Compound, Functional, Electron barrier [eV]
In(101)/BaO-ended BaSnO₃(001) (cubic perovskite structure) stack, ML-r2SCAN+rVV10 with HSE06 band edges, -0.46
Zr(0001)/LaInO₃(100) (orthorhombic perovskite structure) stack, ML-r2SCAN+rVV10 with HSE06 band edges, 0.60
Pt3Sn(111) on YF3(111) (β-YF3 structure), ML-r2SCAN+rVV10 with HSE06 band edges, 4.79
AgMg(110)/BaO-ended BaTiO₃(001) (cubic perovskite structure) stack, ML-r2SCAN+rVV10 with HSE06 band edges, 0.56
V(110)/Y₂Si₂O₇(110) (thortveitite structure) stack, ML-r2SCAN+rVV10 with HSE06 band edges, 1.69
Ga(010) on GeO2(110) (rutile structure), ML-r2SCAN+rVV10 with HSE06 band edges, 0.62
TiAl(101)/LaScO₃(001) (orthorhombic perovskite structure) stack, ML-r2SCAN+rVV10 with HSE06 band edges, 1.49
Pt₃Sn(111)/NaTaO₃(010) (orthorhombic perovskite structure) stack, ML-r2SCAN+rVV10 with HSE06 band edges, 0.94
Pt(001)/LiTaO₃(101̄0) (lithium niobate structure) stack, ML-r2SCAN+rVV10 with HSE06 band edges, 2.17
Ru(0001)/NaTaO₃(010) (orthorhombic perovskite structure) stack, ML-r2SCAN+rVV10 with HSE06 band edges, 0.47
Mo(110) on SrMoO4(112) (scheelite structure), ML-r2SCAN+rVV10 with HSE06 band edges, 0.79
Cr(110)/CaMoO₄(001) (scheelite structure) stack, ML-r2SCAN+rVV10 with HSE06 band edges, 0.57
Ir(001) on CaO(001) (rock salt structure), ML-r2SCAN+rVV10 with HSE06 band edges, 2.95
Re(0001)/SnO₂(100) (rutile structure) stack, ML-r2SCAN+rVV10 with HSE06 band edges, -0.19
Pb(111)/SrHfO₃(001) (orthorhombic perovskite structure) stack, ML-r2SCAN+rVV10 with HSE06 band edges, 2.07
Ni(001) on AlN(11−20) (wurtzite structure), ML-r2SCAN+rVV10 with HSE06 band edges, 3.09
AgMg(110)/ScN(001) (rock salt structure) stack, ML-r2SCAN+rVV10 with HSE06 band edges, -0.26
Pt₃Sn(111)/LiGaO₂(100) (β-NaFeO2 structure) stack, ML-r2SCAN+rVV10 with HSE06 band edges, 2.27
K(110)/Ta₂O₅(110) (B-type pentoxide structure) stack, ML-r2SCAN+rVV10 with HSE06 band edges, 0.61
Os(0001)/TiO₂(100) (rutile structure) stack, ML-r2SCAN+rVV10 with HSE06 band edges, 0.60
In(101)/Sr-ended SrZrO₃(010) (orthorhombic perovskite structure) stack, ML-r2SCAN+rVV10 with HSE06 band edges, 1.55
Mo(110)/MgO(110) (rock salt structure) stack, ML-r2SCAN+rVV10 with HSE06 band edges, 2.58
Tl(0001)/ScPO₄(100) (zircon structure) stack, ML-r2SCAN+rVV10 with HSE06 band edges, 1.56
Al3Sc(111) on LiF(001) (rock salt structure), ML-r2SCAN+rVV10 with HSE06 band edges, 5.30